Estimates for ideal, clean interfaces

SiC(110) (F-43m) on cubic Ar(111); surrogate r²SCAN+rVV10; work of separation 0.2 J/m²
Ti(0001) in contact with rock salt-structured LiCl(110); surrogate r²SCAN+rVV10 (remark: this method failed a lab check: a work of adhesion's change between two substrates); work of separation 0.95 J/m²
monoclinic CaGa4O7(100) on monoclinic Al2O3(100); surrogate r²SCAN+rVV10; work of separation 1.53 J/m²
orthorhombic Si2N2O(100) on rhombohedral GaF3(0001); surrogate r²SCAN+rVV10; work of separation 2.19 J/m²